Surrogate-model predictions for real and hypothetical materials (not simulated directly)

W4MnSi3 (I4/mcm, tetragonal)
functional: ML-DFT-r2SCAN
ω_p: 2.49 eV